- CaLaNiCu (Amm2, #38): ML-r²SCAN E_coh (SOC) 3.76 eV/atom
- SrLa2O4 (Fd-3m, #227): ML-r²SCAN bandgap (r2SCAN, SOC not included) 4.20 eV
- ZnYAgSe2S (Cmcm, #63): ML-r²SCAN+rVV10 and r²SCAN polaron-renormalized hole effective mass 0.82 mₑ
- LiYCl4 (P2/c, #13): ML-r²SCAN+rVV10 shifted to the HSE06 gap optical anisotropy Δn (589 nm) 0.037
- Sr2CuGa7 (P-4m2, #115): ML-r²SCAN optical absorption per unit volume of a small spherical particle in water between 700 and 1350 nm 5.76 μm²/μm³
- Ti3Ir2Rh (I4/mcm, #140): ML-r²SCAN wavelength of the reflectance dip 555 nm
- Mg5Co4Ru (P4/mmm, #123): ML-r²SCAN density ρ 5.11 g/cc
- Mg3FeRh12 (P4/mmm, #123): ML-r²SCAN plasma frequency along the direction where it is highest 4.84 eV
- YMg4Rh (Pmma, #51): ML-r²SCAN ρ·λ 17.9 ×10⁻¹⁶ Ω m²
- Co4Ni7Zn (P4/mmm): ML-r²SCAN smallest principal value of unscreened ħω_p 5.46 eV
- Ac3PN5 (I4/mcm): ML-r²SCAN (remark: probably metallic, and in good metals electrons carry most of the heat) minimum phonon thermal conductivity 0.85 W/m·K
- MgZnSe2 (P3m1, #156), Zn-site Fe: ML-HSE06 (remark: further charges may be stable) donor ionization energy (+/0) 2.03 eV